| formula | symmetry | system | theory | remark | result |
|---|---|---|---|---|---|
| Si0.53125Ge0.4375Sn0.03125/Ge on Si0.25Ge0.75(001) | - | - | ML-HSE06 + spin-orbit coupling | this method failed a lab check | barrier height for electrons going from Si0.53125Ge0.4375Sn0.03125 to Ge 0.28 eV |
| 1L-phosphorene in contact with Sc (10-10) | - | - | ML-r2SCAN+rVV10 with HSE06 band edges | this method failed a lab check | Schottky barrier height for electrons 1.03 eV |
| Cs3Sc(PSe4)2 | P-3m1, no. 164 | - | ML-r2SCAN meta-GGA | - | estimated electronic band gap 1.57 eV |
| amorphous Hf54Al35Nb11 oxide | - | - | ML-r2SCAN with HSE06's shift | a learned potential made the glass; this method failed a lab check | estimated E_Tauc 4.46 eV |
| P4/mbm Hf3Ge2(100) on P43212 SiO2(001) | - | - | ML-r2SCAN+rVV10 with HSE06 band edges | this method failed a lab check | Schottky barrier height for electrons 2.72 eV |
| ZnSnWO6 | Pbcn | (111) surface | ML-r2SCAN meta-GGA | - | surface energy 0.98 J/m2 |
| Sr2ScGaSe5 (strontium scandium gallium selenide) | Cmc21, no. 36 | V_Sc center, in the growth environment that most promotes this defect | ML-r2SCAN with HSE06 band edges | further charges may be stable | defect formation energy with EF halfway between the VBM and CBM 1.55 eV |
| fcc Al | - | dilute solid solution of tin | ML-r2SCAN meta-GGA | - | enthalpy of solution from the pure element 1.14 eV |
| La5TmV3Cr3Rh5 | Pm | - | ML-r2SCAN meta-GGA | - | shear modulus μ 26.2 GPa |
| Na2NpO3 (sodium neptunium oxide) | C2/m, no. 12 | - | ML-r2SCAN, quasi-harmonic to first order | - | mean linear thermal expansion coefficient at room temperature from r2SCAN 17.2 ×10⁻⁶ K⁻¹ |
| Al14As11P3 | Pca21, no. 29 | Ti_Al center | ML-r2SCAN with HSE06 band edges | further charges may be stable | (+/0) defect level above the top of the valence band 0.83 eV |
| La2PdS5 (lanthanum palladium sulfide) | Pbam, no. 55 | - | ML-r2SCAN+rVV10 | - | bulk modulus B0 86 GPa |
| amorphous Si0.6Ti0.24Sc0.16O1.75N0.11 | - | - | an ML model of a learned potential | - | mass density (ρ) 2.79 g/cm3 |
| cubic KI (100) covered by rhombohedral Ni3Se2 (10-11) | - | - | ML-r2SCAN+rVV10 with HSE06 band edges | this method failed a lab check | Schottky barrier height for electrons 2.50 eV |
| InSe (0001) [P-6m2] covered by cubic TbHg (111) | - | - | ML-r2SCAN+rVV10 with HSE06 band edges | this method failed a lab check; 4f levels left out | Schottky barrier height for electrons 0.75 eV |
| Pnma TiSi(210) on Fm-3m CaS(100) | - | - | ML-r2SCAN+rVV10 with HSE06 band edges | this method failed a lab check | Schottky barrier height for electrons 1.10 eV |